Estimates, from a fitted model

The ML-estimated mean atomic volume of La₃Co₂₉Sc₄B₁₀ (room temperature) is 11.74 Å³.
As a reference point, BH4C6SeBr3Sn0.4N1.6 has an ML-estimated atomic volume of 16.59 Å^3.
Assume the ML-estimated mean atomic volume of BH₇O₂ is 8.85 Å³/atom.
Students should remember that Yb₃ZnAg₃S₇ has an ML-estimated volume per atom of 20.2 Å³ per atom.
HgSb2S4 possesses an ML-estimated volume per atom of 24.1 Å^3.
AgRuCl₅ possesses an ML-estimated volume per atom of 24.4 Å³.
Co(SbS₂)₂ is known to have a room-temperature ML-estimated average atomic volume of 22 Å³.
The ML-estimated volume per atom of K₄Na₆Te₅, for what it's worth, is 35.0 Å³/atom.